Predictions of a model fitted to DFT for real and hypothetical materials

Calculations on a-Zr0.63Ba0.37O1.63 with ML-r2SCAN+rVV10 (remark: a learned potential made the glass) yield a ΔE_form of -3.53 eV/atom. With ML-r2SCAN+rVV10, we obtain for amorphous silicon hafnium aluminum oxynitride (Hf/(Si+Hf+Al) = 0.34, Al/(Si+Hf+Al) = 0.26, N/(N+O) = 0.17) (remark: a learned potential made the glass) a ΔE_form of -2.90 eV/atom. Calculations on a-Hf0.61Si0.32Al0.07O1.96 with ML-r2SCAN+rVV10 (remark: a learned potential made the glass) yield a ΔE_form of -3.42 eV/atom. With ML-r2SCAN+rVV10, we obtain for a-Te0.77Ti0.23Ox (remark: a learned potential made the glass) a ΔE_form of -1.58 eV/atom. Calculations on a-Al0.52B0.39Ge0.09O1.54 with ML-r2SCAN+rVV10 (remark: a learned potential made the glass) yield a ΔE_form of -2.77 eV/atom. With ML-r2SCAN+rVV10, we obtain for a-In0.38Ge0.28Ga0.18W0.16O1.88 (remark: a learned potential made the glass) a ΔE_form of -1.89 eV/atom. Calculations on amorphous Ni32Au30B27La11 with ML-r2SCAN (remark: a learned potential made the glass) yield a ΔE_form of -0.23 eV/atom. Calculations on Ni0.41W0.25P0.2B0.14 amorphous alloy with ML-r2SCAN (remark: a learned potential made the glass) yield a ΔE_form of -0.14 eV/atom. Calculations on Fe0.69B0.21Mo0.1 amorphous alloy with ML-r2SCAN (remark: a learned potential made the glass) yield a ΔE_form of 0.07 eV/atom. Calculations on a-Si0.44B0.38Zn0.13P0.05O1.7 with ML-r2SCAN+rVV10 (remark: a learned potential made the glass) yield a ΔE_form of -2.62 eV/atom. With ML-r2SCAN, we obtain for amorphous Fe74B20Co6 (remark: a learned potential made the glass) a ΔE_form of 0.03 eV/atom. Calculations on a-P0.62La0.19Ti0.11Zr0.08O2.21 with ML-r2SCAN+rVV10 (remark: a learned potential made the glass) yield a ΔE_form of -2.90 eV/atom. Calculations on amorphous Fe60B40 with ML-r2SCAN (remark: a learned potential made the glass) yield a ΔE_form of -0.04 eV/atom. Calculations on a-Te0.46Se0.33As0.14Si0.07 with ML-r2SCAN+rVV10 (remark: a learned potential made the glass) yield a ΔE_form of -0.01 eV/atom. Calculations on a-Se0.4W0.37As0.23 with ML-r2SCAN+rVV10 (remark: a learned potential made the glass) yield a ΔE_form of -0.19 eV/atom. Calculations on amorphous boron silicon oxynitride (Si/(B+Si) = 0.49, N/(N+O) = 0.28) with ML-r2SCAN+rVV10 (remark: a learned potential made the glass) yield a ΔE_form of -2.18 eV/atom. With ML-r2SCAN+rVV10, we obtain for a-Si0.57Al0.32Zr0.11O1.84 (remark: a learned potential made the glass) a ΔE_form of -3.08 eV/atom. Calculations on a-Si-C (9 at.% C, balance Si, ρ = 2.272 g/cm³) with ML-r2SCAN+rVV10 (remark: a learned potential made the glass) yield a ΔE_form of 0.29 eV/atom. Calculations on amorphous zinc boron oxynitride (B/(Zn+B) = 0.08, N/(N+O) = 0.28) with ML-r2SCAN+rVV10 (remark: a learned potential made the glass) yield a ΔE_form of -1.23 eV/atom. With ML-r2SCAN+rVV10, we obtain for amorphous sodium yttrium oxynitride (Y/(Na+Y) = 0.17, N/(N+O) = 0.37) (remark: a learned potential made the glass) a ΔE_form of -1.43 eV/atom. Calculations on a-Te0.5Se0.25Si0.13Zr0.12 with ML-r2SCAN+rVV10 (remark: a learned potential made the glass) yield a ΔE_form of -0.28 eV/atom. With ML-r2SCAN+rVV10, we obtain for a-Ta0.8Zr0.16Si0.04O2.4 (remark: a learned potential made the glass) a ΔE_form of -3.11 eV/atom. With ML-r2SCAN+rVV10, we obtain for a-S0.58Se0.38Ag0.04 (remark: a learned potential made the glass) a ΔE_form of 0.13 eV/atom. With ML-r2SCAN+rVV10, we obtain for a-In0.47Sn0.31Si0.16Hf0.06O1.77 (remark: a learned potential made the glass) a ΔE_form of -2.09 eV/atom.